Rough figures, taken from calculations and perturbed at random

approximate HSE06 gives the Si vacancy beside a V_Si vacancy in 4H-SiC (remark: v_Si–v_Si(-4) can rearrange into a lower defect; v_Si–v_Si(-4) may not be converged; v_Si(-4) may not be converged; v_Si can rearrange into a lower defect) a binding energy when E_F lies at the conduction band's bottom of -2.3 eV. approximate HSE06 gives Lu at a site normally held by Hf and the Ta_Hf substitutional defect on neighbouring sites in monoclinic HfO2 a stabilization energy of the pair in Lu_Hf(0) + Ta_Hf(+1) → Lu_Hf–Ta_Hf(+1) of -0.11 eV. approximate HSE06 predicts that a Hf_Y substitution next to a N atom occupying an O site in bixbyite Y2O3 (remark: Hf_Y–N_O(+5) may not be converged) has a binding energy associated with Hf_Y(+1) + N_O(+4) → Hf_Y–N_O(+5) of -0.97 eV. approximate HSE06 predicts that the nearest-neighbour pair of a single In vacancy and a single Ti atom replacing In in c-In2O3 has a charge-conserving binding energy for Ti_In(+1) + v_In(-3) → Ti_In–v_In(-2) of 1.33 eV. approximate HSE06 predicts that a complex of substitutional Zn on the Al sublattice and a Zn atom occupying an Al site in alpha-Al2O3 (R-3c) has a defect-pair binding energy for Zn_Al(+1) + Zn_Al(+1) → Zn_Al–Zn_Al(+2) of 0.01 eV. approximate HSE06 gives Fe on Ga's site next to Sn on Ga's site in β-Ga2O3 a stabilization energy of the pair in Fe_Ga(0) + Sn_Ga(+1) → Fe_Ga–Sn_Ga(+1) of -0.01 eV. approximate HSE06 predicts that aluminum at a germanium site next to a N_O substitution in quartz-type GeO2 has a fixed-charge binding energy for Al_Ge(-1) + N_O(-1) → Al_Ge–N_O(-2) of -0.77 eV. approximate HSE06 predicts that the first-neighbour pair formed by a single F atom replacing N and substitutional Sc on the Ga site in wurtzite GaN has a binding energy at E_F = the conduction band's bottom of 0.71 eV. approximate HSE06 gives substitutional Na on the Zn sublattice next to Si on the Zn site in wurtzite ZnO (remark: a level of Na_Zn may be missing) a binding energy (Fermi level at the conduction band's bottom) of 0.99 eV. approximate HSE06 gives the V_Mg-V_Mg complex in rock-salt MgO (remark: the host may rearrange around v_Mg–v_Mg(+1); a lower state of v_Mg–v_Mg(+1) may be missing) a fixed-charge binding energy (q = +1) of 1.49 eV. approximate HSE06 predicts that a single S atom replacing P immediately neighbouring substitutional N on the P site in zinc-blende GaP has a pair binding energy for a Fermi level at the valence band's top of 0.41 eV. approximate HSE06 predicts that a single Y atom replacing Hf and the Sc_Hf substitutional defect on neighbouring sites in Hf0.5Zr0.5O2 in hafnia's polar orthorhombic form, with Hf and Zr in alternate (001) planes (remark: the host may rearrange around Sc_Hf–Y_Hf(+1); the host may rearrange around Sc_Hf(+1)) has a binding energy of the complex formed via Sc_Hf(+1) + Y_Hf(0) → Sc_Hf–Y_Hf(+1) of 0.71 eV. approximate HSE06 gives one H atom in an interstitial position as a nearest neighbour of a vacant Si site in alpha-quartz SiO2 (remark: v_Si–H_i(-3) may not be converged; the host may rearrange around v_Si(-2)) a binding energy (positive if they attract) (v_Si(-2) + H_i(-1) → v_Si–H_i(-3)) of 6.01 eV. approximate HSE06 predicts that P on Si's site next to Si on Hf's site in hafnon, HfSiO4 has a reaction energy gain for P_Si(+1) + Si_Hf(-1) → P_Si–Si_Hf(0) of 0.45 eV. approximate HSE06 predicts that a complex of S at a N site and a V_N vacancy in 2H-AlN has a binding energy (positive if they attract) (S_N(+1) + v_N(-1) → S_N–v_N(0)) of 1.5 eV. approximate HSE06 predicts that Ga on Zn's site next to N on O's site in InGaZnO4 (P2/m) (an ordered alloy) has a binding energy evaluated at mid-gap of -0.18 eV. approximate HSE06 gives a complex of O on the S sublattice and the Cl_S substitutional defect at nearest-neighbour separation in bulk 2H-MoS2 a binding energy of the pair in charge state +1 of 0.22 eV. approximate HSE06 gives In at a Sn site paired with a Na atom occupying a Sn site in litharge-type SnO a fixed-charge binding energy (q = 0) of 0.18 eV. approximate HSE06 gives the first-neighbour pair formed by B substituting for N and C on the N sublattice in hexagonal BN an energy released by the reaction B_N(0) + C_N(-1) → B_N–C_N(-1) of 0.18 eV. approximate HSE06 gives the Al_Zr-Ge_Zr complex in monoclinic ZrO2 (P21/c) a complex binding energy for total charge -3 of 0.1 eV. approximate HSE06 predicts that a complex of substitutional Bi on the Ge sublattice and an O atom at an interstitial site in germanium has a binding energy (positive if they attract) (Bi_Ge(+1) + O_i(0) → Bi_Ge–O_i(+1)) of -0.53 eV. approximate HSE06 gives Al on the Sn sublattice as a nearest neighbour of the In-on-Sn substitution in rutile SnO2 a binding energy of the complex formed via Al_Sn(-1) + In_Sn(-1) → Al_Sn–In_Sn(-2) of -0.48 eV. approximate HSE06 predicts that a nearest-neighbor pair of Hf in place of one La atom and F replacing an O atom in hexagonal La2O3 (remark: a level of F_O(0) may be missing; a level of Hf_La(0) may be missing) has a charge-neutral pair binding energy of 0.65 eV. approximate HSE06 predicts that a nearest-neighbor pair of an Y atom occupying a Zr site and La at a Zr site in ZrSiO4 (I41/amd) has a binding energy (positive if they attract) (La_Zr(0) + Y_Zr(0) → La_Zr–Y_Zr(0)) of 0.16 eV. approximate HSE06 predicts that a nearest-neighbor pair of interstitial N and a Sb_Si substitution in diamond cubic Si (Fd-3m) has a pair binding energy (Sb_Si(+1) + N_i(+1) → Sb_Si–N_i(+2)) of -0.16 eV. approximate HSE06 gives beryllium at a gallium site next to sulfur on the arsenic site in zinc-blende GaAs (F-43m) a E_B (neutral) of 1.34 eV. approximate HSE06 gives Al on C's site next to interstitial C in diamond a complex binding energy for total charge 0 of 2.5 eV. approximate HSE06 predicts that B substituting for Be and a single H interstitial on neighbouring sites in wurtzite BeO (remark: B_Be–H_i(-4) may not be converged) has an energy released by the reaction B_Be(-3) + H_i(-1) → B_Be–H_i(-4) of 0.11 eV. approximate HSE06 predicts that Si occupying one Sb site and a vacant Ga site on neighbouring sites in zinc-blende GaSb (remark: Si_Sb–v_Ga can rearrange into a lower defect) has a neutral-state association energy of -0.03 eV.